Estimates, from a fitted model

Columns: ML-estimated band gap [eV]; ML-estimated volume modulus [gigapascals]; ML-estimated shear modulus [GPa]; ML-estimated Debye temperature [K]; ML-estimated enthalpy of formation from the elements [eV/at.]
HgGa4P1.04As2.96O (R3m, rhombohedral): 1.0, 77, 38.1, 283, -0.55
Zr3Cu2SnPdO10: 2.0, 158, 58, 426, -2.48
Cu3As0.87Sb0.13S4: 1.2, 79, 31.2, 327, -0.24
As0.97N0.03I3 (R-3, rhombohedral): 2.4, 8.8, 6.1, 108, -0.12
PbMgSF: 1.9, 60, 26.0, 231, -1.84
SmIO (P4/nmm, tetragonal): 4.3, 37.5, 23.4, 202, -2.99
Sn1.92Ge0.08S3: 1.3, 27.9, 16.8, 221, -0.50
Na0.5Ag0.5NdS2: 2.3, 56, 26.4, 258, -1.78
ErMg12Cd3AgSe17: 2.8, 52, 19.8, 242, -1.30
YLiTe2: 1.9, 33.1, 20.8, 213, -1.49
Ag3Co0.92Lu0.08C6N6: 4.2, 25.3, 9.7, 196, 0.35
SrZnGeO4: 4.8, 86, 36.9, 383, -2.41
Re3Se4F: 1.4, 35.6, 20.8, 179, -0.68
EuY0.6Gd0.4S3 (P21/m, monoclinic): 1.4, 71, 32.1, 267, -2.27
Rb0.178Au0.712Ge2.6P2.5: 1.3, 45.2, 26.3, 267, -0.14
CeGaTe3: 0.71, 39.4, 17.5, 176, -1.10
MgZr2P2O10: 5.8, 134, 68, 592, -3.22
ZnLa2S2F4: 3.2, 91, 44.0, 356, -3.26
Ca2LaPO6: 6.3, 110, 53, 483, -3.42
CoFe2S3Te: 0.51, 60, 33.1, 309, -0.48
Ca2BeP2 (Cmc21): 1.9, 62, 40.2, 458, -1.09
Li0.4Ag0.6Cu2PSe4 (I-42m, tetragonal): 1.6, 60, 20.1, 224, -0.30
K3NaGe3Se8 (P4/nbm, tetragonal): 2.3, 17.1, 9.4, 168, -0.84
SnAg0.15Cu0.85CrSe4: 0.66, 59, 24.8, 220, -0.50